Calculated results with some random noise added

According to approximate HSE06, Lu on Hf's site next to S on O's site in monoclinic HfO2 (remark: the host may rearrange around Lu_Hf–S_O(+5); Lu_Hf–S_O(+5) may not be converged; a level of Lu_Hf–S_O may be missing) has a +5/+3 level relative to the VBM of 1.26 eV.